Machine-learning estimates, not calculations

## diamond, P occupying one C site adjacent to a single H interstitial
ML-HSE06 results
binding energy for all-neutral constituents: 2.38 eV

## wurtzite GaN, interstitial Be next to interstitial N
ML-predicted HSE06 results
defect-pair binding energy for Be_i(+2) + N_i(0) → Be_i–N_i(+2): 1.01 eV

## wurtzite ZnO, substitutional antimony on the zinc sublattice beside a rhenium atom occupying a zinc site
surrogate HSE06 results
pair binding energy (Re_Zn(+2) + Sb_Zn(+3) → Re_Zn–Sb_Zn(+5)): -2.16 eV

## polar orthorhombic HfO2, empty Hf lattice site paired with a single Lu atom replacing Hf at nearest-neighbour distance
ML-predicted HSE06 results
fixed-charge binding energy for Lu_Hf(-1) + v_Hf(-2) → Lu_Hf–v_Hf(-3): -0.08 eV